# Learned estimates of DFT results for known or invented materials (not first-principles results)

[ML-DFT (r2SCAN)] Pd₆LaAu₅ (space group Cmmm, no. 65): SOC-corrected formation energy = -0.39 eV per atom